Estimated by a model fitted to DFT

According to estimated HSE06, the S-on-N substitution adjacent to a single Mo atom replacing Ga in hexagonal GaN (remark: shallow levels aren't counted) has a (+1/0) level measured from the valence band maximum of 3.05 eV.
According to estimated HSE06, Mo at a site normally held by Ga adjacent to In at a site normally held by Ga in monoclinic Ga2O3 (remark: shallow levels aren't counted) has a (+3/+2) level measured from the valence band maximum of 1.31 eV.